- trigonal Ca3Al2Ru7O18 (P-3): ML-r2SCAN volume magnetization μ0M 0.05 T
- YFeTeO6 (P-31c): ML-r2SCAN+U shifted to the HSE06 gap long-wavelength Δn 0.08
- hexagonal Mn3Mg3PtAgGa (P-6): ML-r2SCAN Im ε_inter at ħω = 3 eV 11
- monoclinic CaMn2CuF12 (P2_1/m): ML-r2SCAN+U and HSE06 maximum polar-mode LO frequency ωLO 739 cm^-1
- tetragonal YIr2Al2 (P4/nmm): ML-r2SCAN absorptive part ε2 of the complex permittivity for 633 nm light 22
- orthorhombic HfGeSe3 (Pnma): ML-r2SCAN+rVV10 shifted to the HSE06 gap energy at which direct absorption first reaches 10 per micrometre 2.2 eV
- tetragonal Ta8Al (I4/mmm): ML-r2SCAN C44 71 GPa
- orthorhombic Sc2NiP6 (Pbam): ML-r2SCAN Im ε_inter at ħω = 0.5 eV 33
- Ca2CuLuO3S (P4/nmm): ML-r2SCAN average acoustic velocity 3.3 km/s
- SrMg2Sn3F12 (Cmc21), (150) surface: ML-r2SCAN energy of filled surface states above the top of the valence band 0.33 eV
- orthorhombic SrScCuSeS2 (Cmcm): ML-r2SCAN splitting between the lowest and second-lowest conduction bands 0.2 eV
- cubic Ti6AlIn2Pd2Au (F-43m): ML-r2SCAN C12 113 GPa